{"formula": "MgRhGe", "sg": "P4/nmm", "case": "(201) slab", "xc": "ML-r²SCAN", "r²SCAN ΔE_ads(H) [eV]": -0.55}
{"formula": "Ni₈AlGe₂", "sg": "Immm", "case": "(001) slab", "xc": "ML-r²SCAN", "r²SCAN ΔE_ads(H) [eV]": -0.81}